Surrogate-model predictions

[ML-r2SCAN+rVV10] ZrW2(111) (Fd-3m)/LaCrO3(110) (Pnma) junction (remark: this method failed a lab check: work of separation): work of separation = 2.88 J/m^2
[ML-r2SCAN+rVV10] Ni3Sn4(100) (C2/m)/MgI2(0001) (P-3m1) junction (remark: this method failed a lab check: work of separation): work of separation = 0.47 J/m^2
[ML-r2SCAN+rVV10] SrMg(100) (Pm-3m)/SrP(10-10) (P-62m) junction (remark: this method failed a lab check: work of separation): work of separation = 1.27 J/m^2
[ML-r2SCAN+rVV10] W(110) (Im-3m)/Ca4As2O(101) (I4/mmm) junction (remark: this method failed a lab check: work of separation): work of separation = 2 J/m^2
[ML-r2SCAN+rVV10] Ti3Al(10-10) (P63/mmc)/VN(100) (Fm-3m) junction: work of separation = 3.68 J/m^2
[ML-r2SCAN+rVV10] Bi2Al4O9(100) (Pbam)/SrCN2(01-12) (R-3m) junction: work of separation = 0.48 J/m^2
[ML-r2SCAN+rVV10] V2C(110)–Ce(001) interface (remark: this method has passed no lab check, and failed one on pairs that react): work of separation = 3.37 J/m^2
[ML-r2SCAN+rVV10] MoO2(10-1) (P21/c)/Al(111) (Fm-3m) junction: work of separation = 2.68 J/m^2
[ML-r2SCAN+rVV10] CaNb2O4(010) (Pbcm)/HfZrO4(10-2) (P21) [ferroelectric hafnia (210)] junction: work of separation = 1.76 J/m^2
[ML-r2SCAN+rVV10] BaO-terminated BaSnO3(001)–La(111) interface (remark: this method failed a lab check: a work of adhesion's change between two substrates): work of separation = 1.21 J/m^2
[ML-r2SCAN+rVV10] Yb(111) (Fm-3m)/Si3Ge(110) (P-4m2) [diamond structure (100)] junction (remark: this method failed a lab check: work of separation): work of separation = 2.27 J/m^2
[ML-r2SCAN+rVV10] Ta2B(101) (I4/mcm)/NbP(001) (I41md) junction: work of separation = 4.61 J/m^2
[ML-r2SCAN+rVV10] Cmce CoGe2(111) on Fm-3m Fe3Al(110): work of separation = 3.11 J/m^2
[ML-r2SCAN+rVV10] Ir(100) (Fm-3m)/Hf2Te(001) (C2/m) junction: work of separation = 3.11 J/m^2
[ML-r2SCAN+rVV10] HoN(100) (Fm-3m)/Ba2ZnBi2(011) (Ibam) junction: work of separation = 0.71 J/m^2
[ML-r2SCAN+rVV10] Cr3C(010) (Pnma)/NbAs2(001) (C2/m) junction: work of separation = 4.83 J/m^2
[ML-r2SCAN+rVV10] Gd2BiO2(001) (I4/mmm)/ZnTe(100) (F-43m) junction (remark: this method failed a lab check: work of separation): work of separation = 1.9 J/m^2
[ML-r2SCAN+rVV10] W(100) (Im-3m)/CaUO4(01-12) (R-3m) junction (remark: this method failed a lab check: work of separation): work of separation = 3.32 J/m^2
[ML-r2SCAN+rVV10] V3Ge(110) (Pm-3n)/LaCuO3(10-14) (R-3c) junction: work of separation = 6.16 J/m^2
[ML-r2SCAN+rVV10] ZnO(11−20)–Ga(010) interface (remark: this method failed a lab check: a work of adhesion's change between two substrates): work of separation = 1.38 J/m^2
[ML-r2SCAN+rVV10] TiH2(112) (I4/mmm)/BeO2H2(001) (P212121) junction (remark: this method failed a lab check: work of separation): work of separation = 0.82 J/m^2
[ML-r2SCAN+rVV10] SrSe(100) (Fm-3m)/Zr3GeO8(001) (I-42m) junction: work of separation = 0.57 J/m^2
[ML-r2SCAN+rVV10] Pd(100) (Fm-3m)/NbGa3(101) (I4/mmm) junction: work of separation = 3.93 J/m^2
[ML-r2SCAN+rVV10] P63/mmc Zr(0001) on C2/m Nb6C5(021): work of separation = 4.66 J/m^2
[ML-r2SCAN+rVV10] InNbO4(110) (P2/c)/CaCl2(110) (Pnnm) junction: work of separation = 0.53 J/m^2
[ML-r2SCAN+rVV10] P-421c Pd4S(100) on R-3m Ba3As2O8(0001) (remark: this method failed a lab check: work of separation): work of separation = 0.98 J/m^2
[ML-r2SCAN+rVV10] HoTl(110) (Pm-3m)/LiCl(100) (Fm-3m) junction (remark: this method failed a lab check: work of separation): work of separation = 0.51 J/m^2
[ML-r2SCAN+rVV10] P63mc ZnS(10-10) [4H polytype] on R-3m LaCuO2(01-12): work of separation = 0.85 J/m^2
[ML-r2SCAN+rVV10] Cu(111) (Fm-3m)/SrSn2As2(0001) (R-3m) junction: work of separation = 1.31 J/m^2
[ML-r2SCAN+rVV10] HfTe5(010) (Cmcm)/Co2FeAl(111) (Fm-3m) junction: work of separation = 1.76 J/m^2
[ML-r2SCAN+rVV10] P63/mmc Ru(10-11) on Cmc21 MoP2(010): work of separation = 3.73 J/m^2
[ML-r2SCAN+rVV10] Fd-3m LuIr2(111) on I41/amd TaBO4(110) (remark: this method failed a lab check: work of separation): work of separation = 2.74 J/m^2